# Machine-learning estimates

When Ag1 As2 La1 Zn1 in P2/m is calculated with ML-r2SCANh, the formation enthalpy is -0.86 eV/atom.
When the CrSe$_3$ homobilayer (parent space group 12) is calculated with ML-r2SCAN+rVV10 (remark: this method failed a lab check), the energy per unit area required to separate the layers is 0.367 J m⁻².
When C1 O3 Ta4 in P4/m is calculated with ML-r²SCAN, the elastic shear modulus is 134 GPa.
We ran ML-HSE06+SOC on Hg0.5Mg0.5Te/InSb on CdTe(001) (remark: this method failed a lab check) and found that its conduction band discontinuity ΔE$_c$ (positive if higher in InSb) is -0.33 eV.
When Sc6CoP2 in P-62m is calculated with ML-r²SCAN, the formation enthalpy is -0.83 eV/atom.
We ran ML-r2SCANh on Be1 Ge11 Hf1 Mg11 Sb24 in P1 and found that its predicted bandgap is 1.14 eV.
We ran ML-r²SCAN on a neutral N vacancy in Li2 Mg1 N4 Zr2 in R-3m (nitrogen-rich environment) and found that its formation energy is 4.00 eV.
When Ge2 N4 Nb1 in P6$_3$/mmc is calculated with ML-r²SCAN, the ρ(300 K) is 61 μΩ·cm.
When Bi$_2$Se$_3$ monolayer contacted by Ta (110) is calculated with ML-r2SCAN+rVV10, the work of separation without relaxation is 5.49 J m⁻².
When Ga3 Nb1 Zn3(0001) surface in R-3m is calculated with ML-r²SCAN, the work function φ is 4.33 eV.
We ran ML-r2SCAN+D3 on melt-quenched amorphous As$_{0.46}$Te$_{0.54}$ (remark: a learned potential made the glass) and found that its predicted E$_{gap}$ (excl. tail states) is 0.99 eV.
When F7 K1 Ni1 in Pmma is calculated with ML-r2SCAN+rVV10, the formation enthalpy is -1.69 eV/atom.